Surrogate-model predictions

According to ML-HSE06, Be on Ti's site next to I on O's site in rutile TiO2 (space group P42/mnm) has a binding energy (positive if they attract) (Be_Ti(-2) + I_O(+1) → Be_Ti–I_O(-1)) of 1.13 eV. According to estimated HSE06, the (Y_Hf + In_Hf) complex in monoclinic HfO₂ (space group P2₁/c) has a binding energy (positive if they attract) (In_Hf(-1) + Y_Hf(-1) → In_Hf–Y_Hf(-2)) of -0.15 eV. According to ML-HSE06, the (Sn_Zn + S_O) complex in OZn has a binding energy (positive if they attract) (between neutral defects) of -0.01 eV. According to surrogate HSE06, Hf on Ga's site next to Zr on Ga's site in wurtzite GaN (space group P63mc) has a binding energy (positive if they attract) (between neutral defects) of -0.19 eV.